Estimates, from a fitted model

Columns: ML-estimated Knoop hardness [gigapascals]; ML-estimated volume per atom [Å³]; ML-estimated formation enthalpy [eV/atom]; ML-estimated coefficient of thermal conductivity [W/(m K)]
Ag4K2Te3: 0.59 28.5 -0.52 0.335
Mg2Ge0.7Si0.3: 5.3 21.6 -0.33 3.88
Gd6Ni20Zn3 (Fm-3m, #225): 4.92 14.28 -0.39 18.1
AlTiMo2N2: 6.9 11.62 -0.92 11.3
Ti0.6Al0.4Ge: 5.7 16.05 -0.50 21.2
Co5GeB2: 10.3 9.73 -0.26 14.1
Ta0.0164Ti0.8036Cr0.1Te1.08: 2.84 23.2 -0.80 1.60
FeCo2B2: 11.7 8.63 -0.28 20.6
CoZr0.15Fe0.85MnGa: 6.5 12.59 -0.24 5.2
Ti0.73V0.27C (Fm-3m, #225): 33.2 10.07 -0.87 29.7
AlTeIr: 6.8 19.60 -0.67 8.2
BiLa2PO7: 4.63 14.40 -2.98 1.51
Cu2FeIn: 2.61 14.02 0.05 31.6
Zn11Ge2: 3.00 15.99 -0.02 39.9
NbHgK8As5: 1.46 32.6 -0.59 0.71
Mo0.8Ta0.2: 3.67 15.93 -0.11 126
W3Ni2: 11.0 13.71 -0.04 19.4
Co5Ga6Y3: 5.7 16.40 -0.49 14.4
AgNdHgS3: 1.56 22.7 -1.10 0.60
Au3Ta: 2.83 16.83 -0.08 38.2
Ga2SiO5: 9.7 11.00 -2.61 6.5
Ga19Ca3: 3.66 19.94 -0.26 20.2
Pt0.2Se0.8As0.57Bi1.35: 1.32 27.1 -0.22 0.62
MgCa3C2: 3.78 20.3 -0.19 4.90
Co0.97Sb1.99P0.018As0.002O4 (P42/mbc, #135): 2.72 15.27 -1.45 2.38
Sn7Tl6Sb6Se20S2: 0.67 29.1 -0.37 0.415
Ti0.43Zr0.57B2: 23.3 9.47 -1.08 106
HfIr2: 9.2 16.33 -0.72 11.6